Learned estimates of DFT results:

With ML-r2SCAN, from the Fermi surface, we obtain for MnLiTe₂ [I4̄2d, #122] a mean intraband plasma frequency of 2.5 eV.

Calculations on MgBa₂B₆O₁₂ [R3̄, #148] with ML-r²SCAN yield an ε_s of 7.

With ML-r2SCAN+rVV10, we obtain for Al₂Mg₂Se₅ [C2, #5] a K_0 of 39 GPa.

With ML-r²SCAN, we obtain for Ga₂AuRuY [P4/nmm, #129] a K_0 of 122 GPa.

Calculations on IBO₃ [Fd3̄m, #227] with ML-HSE06 yield an estimated energy band gap of 2.6 eV.

Calculations on a MoMn/amorphous SiO₂ gate stack with ML-r²SCAN (remark: a learned potential made the glass; this method failed a lab check) yield an EWF of 4.1 eV.

With ML-r²SCAN, we obtain for RhAsS [P213] (at 300 K) a lattice contribution to thermal conductivity in the isotopically pure limit of 33 W/(m·K).

With ML-r2SCAN+U+rVV10, we obtain for Cr₂XeF₁₀(001) [P1̄, #2] (from the bulk band edges) a valence band maximum below the vacuum level of 8.3 eV.

Calculations on WAg₂SiO₆ [P4̄2c, #112] with ML-r2SCAN+U yield a formation energy of -1.8 eV per atom.

Calculations on La-terminated La₂SiO₅(010) (X1 oxyorthosilicate structure) with a CoAl(110) overlayer with ML-r2SCAN+rVV10 (remark: this method failed a lab check) yield an interfacial cleavage energy of 1.0 J/m².

With ML-r2SCAN+rVV10 with HSE06 band edges, we obtain for trigonal Hf₂N₂S(011̄1) contacted by cubic TaIr₃(111) (remark: this method failed a lab check) an E_c − E_F at the interface of 0.5 eV.

With ML-r2SCAN+rVV10, we obtain for cubic Co₂FeAl(110)/cubic Ni(100) (remark: this method failed a lab check) a work of separation (WoS) of 5.0 J/m².

With ML-HSE06 with spin-orbit coupling where it matters, averaged at 300 K, over all directions, we obtain for SnGa₄Sb₂S [I4̄2m, #121] a ⟨m_h*⟩ (HSE06) of 0.29 m₀.

Calculations on Mo₂BiNaO₈(120) [I4̄, #82] (from the bulk band edges) with ML-r2SCAN+rVV10 yield a valence band maximum below the vacuum level of 7.4 eV.

With ML-r²SCAN, we obtain for the a-SiO₂/a-HfO₂ heterostructure with a ternary oxide interlayer of 75 cation% Dy and 25 cation% Sm (remark: a learned potential made the glass; this method failed a lab check; the HfO2 is largely crystalline) a V_t shift of -0.41 V.

With ML-r2SCAN with HSE06 band edges, we obtain for the LaC₂/BeTe(001) interface (remark: this method failed a lab check) an E_c − E_F at the interface of 1.2 eV.